# ML estimates for possibly hypothetical materials (not first-principles results)

Mn5 Pt6 (P2/m); ML-r²SCAN; largest intraband plasma frequency: 3.61 eV
La1 Mg6 Sr1 (Amm2); ML-r²SCAN; interband ε2 at 3 eV: 6.53
As3 Cu1 Ge1 Rh6 (P-6m2); ML-r²SCAN; visible light transmission (VLT) through a 10 nm film: 22.9 %
Ti6SiPtC5 (Cmcm); ML-r²SCAN; elastic modulus c33: 426 GPa
Co4 Gd8 In1 (C2/m); ML-r²SCAN; θCW: 228 K
Cu1 Ni1 Si1 Sr1 (P-3m1); ML-r²SCAN; absorption cross section per particle volume (C_abs/V) for a small sphere immersed in water, 700 to 1350 nm: 5.78 μm²/μm³
Mg1 Ni3 Y2 (P63/mmc); ML-r²SCAN; ρλ along the worst axis: 20.7 ×10⁻¹⁶ Ω m²
Sr2CaPd7Rh2 (R-3m); ML-r²SCAN; bulk modulus B: 111 GPa
SrW2O4(PO4)2 (P21/c); ML-r²SCAN with spin–orbit coupling; spin-splitting parameter α of the conduction band: 0.0000 eV Å
Eu1 S1 (Fm-3m); ML-r²SCAN+rVV10; largest gap in the vibrational density of states (VDOS): 52 cm^-1
Mg2ZrIn3 (Cmmm); ML-r²SCAN; universal anisotropy factor AU: 0.144
C14H14CdCl2O5 (P-1); ML-r²SCAN+rVV10; estimated minimum direct band gap: 3.18 eV
B27 Dy1 Ni47 (I4/mcm); ML-r²SCAN; Debye characteristic temperature from the first moment of the phonon spectrum: 621 K
Ga2 Mg4 Y1 (Cmmm); ML-r²SCAN; mean imaginary dielectric constant ε₂ due to interband transitions at wavelengths of 800 to 2500 nm: 33.2
In2 Zn1 (P-3m1); ML-r²SCAN; sound velocity vT (shear mode): 1.31 km/s
Li2 O2 (P-6m2); ML-r²SCAN; F_vib(200 K): 68.4 meV/atom
O8 Si1 Zr3 (I-42m); ML-r²SCANh; calculated density: 5.65 g/cm³
Ge5 La1 Ru1 (P4/mmm); ML-r²SCAN; lowest-energy plasmon: 16.0 eV
Ce1 Mg1 O6 Sr3 (R-3c); ML-r²SCAN; zero-point vibrational energy (ZPVE): 49.0 meV/atom
Ce2 In8 Pd1 (P4/mmm); ML-r²SCAN; 650 nm reflectance: 66.0 %
Al4 C1 N3 (P63/mmc); ML-r²SCAN; imaginary part of the dielectric function at 633 nm: 1.2
Y4Ni2C5 (Pmm2); ML-r²SCAN; reflectance at the dip: 35.2 %
Ca9Hf2Al12Cu (P3m1); ML-r²SCAN; elastic modulus c33: 107 GPa
Mn1 O7 Sr3 Zr1 (I4mm); ML-r²SCAN+U and PBEsol+U; max. polar LO freq.: 803 cm^-1
La3 Mg3 Mo2 (P63/mcm); ML-r²SCAN+rVV10; sound velocity vT (shear mode): 1.97 km/s
Zr6Ni5O15 (R32); ML-r²SCAN+U shifted to the HSE06 gap; long-wavelength refractive index: 2.43
Ca1 Fe4 In8 (I4/mmm); ML-r²SCAN; ħω_p,min: 3.40 eV
Ge1 O6 Sc1 Te1 (P-31c); ML-r²SCAN; ρλ along the worst axis: 96 ×10⁻¹⁶ Ω m²
C1 Co1 La1 Y2 (P4/mmm); ML-r²SCAN; interband ε2 at 1 eV: 25.6
Ti2SnAs4Pt2O18 (C2/c), Cl on O's site, in the growth that favours it most; ML-r²SCAN with HSE06 band edges (remark: further charges may be stable); charge-state +1 formation energy (EF at the VB maximum): 0.67 eV
Zn2Ga2O5 (Pna21), at 300 K; ML-r²SCAN; lattice thermal conductivity at a grain size of 100 nm: 3.94 W/(m K)
Cr2 F11 Mg2 Rb1 (I4/mmm); ML-r²SCAN+U shifted to the HSE06 gap; long-wavelength refractive index: 1.445